Formula & Symmetry & Case & Method & Remark & Result \\
\hline
rhombohedral NaSr3BiO6 & R-3c, no. 167 & vacant bismuth site & an ML model of the study of a defect (r²SCAN, against HSE06's band edges, with one trapped carrier's self-interaction removed) & further charges may be stable & defect formation energy at mid-gap under the most favorable growth conditions 5.65 eV \\
orthorhombic Ti4NbAl & Pmma, no. 51 & - & ML-r²SCAN, from the Fermi surface & - & mean free-carrier plasma frequency ωpl 2.31 eV \\
hexagonal Pd2SbTe2 & P6_3/mmc, no. 194 & (21-30) slab & ML-RPBE & - & E_ads(H) from RPBE 0.23 eV \\
Na2CuP & Cmcm & P vacancy & ML-DD-RSH-CAM & further charges may be stable & transition level ε(0/1+) measured from the VBM 1.47 eV \\
SrMg4Sn3 & P2/m & - & ML-r²SCAN & - & modulus of elasticity in shear 23.7 GPa \\
orthorhombic WFe2B4 & Immm, no. 71 & neutral vacant boron site, B-rich limit & ML-r²SCAN & - & ΔEf 0.35 eV \\
monoclinic TaFeNO6 & C2, no. 5 & - & ML-r²SCAN+U & without LO-TO splitting & highest-frequency Γ mode without LO–TO splitting 1132 1/cm \\
amorphous 27.1La2O3–49.6SiO2–23.3Ta2O5 (mol%) & - & - & an ML model of a learned potential & - & mass per unit volume 5.61 g/cc \\
cubic rubidium hexafluoroniobate (RbNbF6) & Fm-3m, no. 225 & (210) slab & ML-r²SCAN & - & surface energy 0.11 J/m² \\
monoclinic Cs2YSbSe4 & P2/m, no. 10 & - & ML-r²SCAN+rVV10 & - & predicted band-gap energy 1.42 eV \\
silver (Ag) & - & isolated Sr solute atom & ML-r²SCAN & - & enthalpy of solution from the pure element 0.23 eV \\
CrSeF & P63mc & - & ML-HSE & - & ε_inf 6.10 \\
HoCu4Be & P-6m2 & - & ML-r²SCAN & - & modulus of elasticity in shear 50 GPa \\
monoclinic C8H4O6U & C2/c, no. 15 & - & ML-r²SCAN+rVV10 & without LO-TO splitting & highest-frequency Γ mode without LO–TO splitting 3239 1/cm \\
trigonal Si6As8Se3 & P3m1, no. 156 & temperature: 300 & ML-r²SCAN & - & r2SCAN-BTE orientationally averaged lattice thermal conductivity at 300 K in the isotopically pure limit 13.5 W/m-K \\
rhombohedral LaGaSe3 & R3m, no. 160 & - & ML-r²SCAN+rVV10 & - & modulus of elasticity in shear 16.3 GPa \\
tetragonal HfTiTa2C3P & P4/nmm, no. 129 & - & ML-r²SCAN & - & enthalpy of formation -0.94 eV/atom \\
cubic SrGd2O4 & Fd-3m, no. 227 & - & ML-HSE & - & ε_inf 3.46 \\
tetragonal TiPdAg & I4mm, no. 107 & - & ML-r²SCAN & - & ωp 3.55 eV \\
orthorhombic NbC2H6SeBr5 & Cmc2_1, no. 36 & - & ML-r²SCAN+rVV10 & - & electron band mass 6.1 m_e \\
triclinic K2Na2Ag2HgCl12 & P-1, no. 2 & - & ML-DD-r²SCANH with spin-orbit coupling & - & predicted band-gap energy 2.39 eV \\
Ta3Ba/Al2O3 & - & - & ML-r²SCAN & a learned potential made the glass; this method failed a lab check & effective gate work function φm,eff 3.27 eV \\
amorphous Si0.59Sr0.41O1.176N0.276 & - & - & ML-r²SCAN & a learned potential made the glass & ΔE_form -2.74 eV/atom \\
rhombohedral SrBi2Se4 & R-3m, no. 166 & (0001) slab & ML-RPBE & - & E_ads(O) from RPBE 2.38 eV \\